Machine-learning estimates, not calculations

Compound & Theory & Remark & Work of interfacial separation [J m-2] \\
\hline
P63mc MoN(10-10) on I4/mcm Mo2B(001) & ML-r²SCAN+rVV10 & - & 5.18 \\
MoGe2(100) on a Ca3PN(100) substrate & ML-r²SCAN+rVV10 & this method failed a lab check: work of separation & 1.87 \\
LaMg3(110) on a RbH(110) substrate & ML-r²SCAN+rVV10 & this method failed a lab check: work of separation & 0.66 \\
HfO2(010) (Pbca) on a SiSe2(110) substrate & ML-r²SCAN+rVV10 & - & 0.45 \\
TlInSe2(211) on a SrF2(110) substrate & ML-r²SCAN+rVV10 & - & 0.41 \\
Ti5Al2C3(0001) on a Mo(100) substrate & ML-r²SCAN+rVV10 & - & 4.25 \\
C2/m CuAl(001) on I-42d CuInTe2(001) & ML-r²SCAN+rVV10 & this method failed a lab check: work of separation & 1.56 \\
Im-3m Cr(111) on Fm-3m Pb(110) & ML-r²SCAN+rVV10 & - & 2.4 \\
Fm-3m YH2(110) on F-43m BN(110) & ML-r²SCAN+rVV10 & this method failed a lab check: work of separation & 1.92 \\
Rb2CaH4(001) on a cubic CdSe(100) substrate & ML-r²SCAN+rVV10 & - & 0.56 \\
PtSn(10-10) on a Mo3Te4(11-20) substrate & ML-r²SCAN+rVV10 & - & 0.87 \\
MoSi2(110) on a CdAs2(100) substrate & ML-r²SCAN+rVV10 & this method failed a lab check: work of separation & 1.53 \\